# Output of a DFT surrogate for materials that may not exist (not first-principles results)

When Rb4MnF6 (space group R-3c) is calculated with ML-r2SCAN+U, the valence-band hole effective mass is 38 mₑ.